Note: every value here is a machine-learned estimate of the named method's result; none was calculated or measured. Some random noise has been added.

Using surrogate HSE06, we find that the binding energy (neutral pair relative to its separate neutral parts, positive if bound) for the nearest-neighbour pair of a substitutional Be atom and one vanadium atom in an interstitial position in Si is about 2.3 eV.
The surrogate HSE06 result for the pairwise binding energy of a pair of adjacent defects in SiGe (F-43m) comprising substitutional Nb on the Si site and Ag at an interstitial site (remark: all defects neutral) is about 2.5 eV.
Within surrogate HSE06, the neutral-pair binding energy for a complex of Al at an interstitial site and the Cu interstitial at nearest-neighbour separation in SiGe comes to 0.47 eV.
Modelling the Ni_i defect and substitutional Sn on the Si site on neighbouring sites in SiGe, ordered as zinc blende (the real alloy is random) (remark: all defects neutral) with surrogate HSE06, one finds that the defect-defect binding energy is 0.3 eV.
The surrogate HSE06 functional places the pairing energy (isolated neutral defects minus neutral pair, positive if bound) for a substitutional Be atom adjacent to a single vacancy in germanium at about 1.1 eV.
The surrogate HSE06 pair stabilization energy (energy saved by combining two neutral defects into a neutral complex) for a defect pair in Ge (Fd-3m) with one Ta atom in an interstitial position next to interstitial Fe is about 2.13 eV.
In this work, the defect binding energy (pair and separate parts all uncharged, positive means bound) for substitutional Ga on the Si site in the first coordination shell of the S_Ge substitutional defect in SiGe at the surrogate HSE06 level is 2.0 eV.
Here the vacancy-dopant cluster binding energy (amount by which the neutral cluster lies below all its isolated neutral parts) for a vacancy decorated with three Mg and one Al on adjacent substitutional sites in Ge is given by surrogate HSE06 as 3.97 eV.
Applied to a defect pair in silicon with an extra vanadium atom between lattice sites next to a single Cr atom replacing Si, surrogate HSE06 gives the pair binding energy (energy of the isolated neutral defects minus that of the neutral pair) as 3.1 eV.
For an interstitial Nb atom with substitutional In on the Ge site as its nearest neighbour in SiGe, the surrogate HSE06 binding energy (neutral pair relative to its separate neutral parts, positive if bound) is about 1.8 eV.
In the case of a vacant site bordered by one In and one Ge in substitutional positions in silicon, the total binding energy (neutral cluster relative to all its separate neutral parts, positive if bound) from surrogate HSE06 is about 2.9 eV.
Within the surrogate HSE06 approximation, the total binding energy (energy released on assembling the neutral cluster from isolated neutral defects) for the PGeV complex in Si (Fd-3m) takes the value 2.3 eV.
The table lists the surrogate HSE06 total association energy (energy released when the vacancy and all dopants come together, all species neutral) for a single MgSbV defect in germanium as 3.6 eV.
Method: surrogate HSE06; property: sequential binding energy (energy with which the preformed neutral cluster holds one further neutral interstitial); structure: the complex formed when an interstitial Pt atom joins a vacancy with two Ge on neighbouring lattice sites in Si; value: 4.4 eV.
